Predictions of a model fitted to DFT for materials that may not exist (not calculations)

Mg3Al on amorphous ZrO2; ML-r2SCAN (remark: a learned potential made the glass; this method failed a lab check); effective gate work function φ$_{m}$,eff: 3.51 eV
tetragonal Zn$_{2}$Cd$_{2}$Hg$_{3}$I$_{10}$ (space group I$\bar{4}$m2, no. 119); ML-r2SCAN; modulus of elasticity in shear: 5.0 GPa
hexagonal Ca$_{2}$AtBr$_{3}$ (space group P$\bar{6}$2m, no. 189), (10$\bar{1}$0) slab, from the bulk band edges; ML-HSE06; ionization energy: 7.01 eV
amorphous Al$_{2}$O$_{3}$-Sc$_{2}$O$_{3}$-HfO$_{2}$ (molar ratio 67.9:15.6:16.5); ML-r2SCAN+rVV10 (remark: a learned potential made the glass); mass density (ρ): 4.02 g/cm3
tetragonal OSi$_{3}$P$_{4}$ (space group I$\bar{4}$2m, no. 121); ML-r2SCAN; average electron effective mass: 0.39 m_e
amorphous Se$_{68}$Sb$_{18}$Ga$_{7}$Ge$_{7}$; an ML model of a learned potential; mass density (ρ): 4.76 g/cm3
amorphous Ta$_{0.46}$Si$_{0.26}$Ba$_{0.21}$Sr$_{0.07}$O$_{1.62}$N$_{0.22}$; ML-r2SCAN+rVV10 (remark: a learned potential made the glass); Young's modulus of elasticity: 72 GPa
bilayer Lu2CCl2; ML-r2SCAN+rVV10 (remark: this method failed a lab check); ideal work of separation: 0.236 J/m2